Task: estimate the ML-r²SCAN+rVV10 result for trigonal CsK2Br3 (space group P-3m1).
Answer: energy separation between the two lowest conduction bands 1.26 eV

Task: estimate the ML-r²SCAN and HSE06 result for tetragonal EuHCl (europium hydride chloride) (space group P4/nmm).
Answer: integrated IR intensity (strongest peak) 1730 km/mol